props['Yb$_2$In$_4$SO$_8$']['ML-estimated high-frequency dielectric constant'] = '4.49'